Machine-learning estimates, not calculations

formula	symmetry	case	method	complex binding energy for Ca_Al^0 + Sc_Al^0 → (Ca_Al-Sc_Al)^0 (positive if bound) [eV]
theta-Al2O3	C2/m	Ca on Al's site next to Sc on Al's site	surrogate DFT-HSE06	0.12